Rough figures, taken from calculations and perturbed at random.

We report the approximate DFT (r2SCAN) energy of segregation from the germanium interior to the interface for the O interstitial at the interface between Ge and the Si(001) substrate (2D concentration of 0.84×10¹⁴ atoms per cm²) (remark: a nearly equal site gives another shift) as about -1.80 eV.
The approximate DFT (r2SCAN) E_seg,min for S-doped Al at 600 K is -1.20 eV.
Applied to the S-Ca pair (S_N–Ca_Al) in AlN (aluminum nitride), approximate DFT (r2SCAN) gives the energy of the lowest-lying structure found with net charge 0 and pair distance 3.64 Å, referenced to the closest pair as -0.2 eV.
We consider magnesium substituted for gallium or indium at the interface between In0.5Ga0.5As and the InP(001) substrate (2D concentration of 1.43×10¹⁴ atoms per cm²), for which the approximate DFT (r2SCAN) ΔE_seg (In0.5Ga0.5As bulk → interface) is about 0.0 eV.
Result for the Si-Zn pair (Si_i–Zn_Si) in Si (silicon) (remark: Zn_Si–Si_i(0) has rearranged away from the named sites), approximate hybrid DFT (HSE06) level, E_b for neutral defects (isolated defects minus complex): about 4.2 eV.
Modelling the Zn-C pair (Zn_In–C_P) in InP (indium phosphide) (remark: C_P–Zn_In(+2) can rearrange into a lower defect; the host may rearrange around C_P–Zn_In(+2)) with approximate hybrid DFT (HSE06), one finds that the metastable trap depth E_c − E_t (+1/+2) is 1.2 eV.
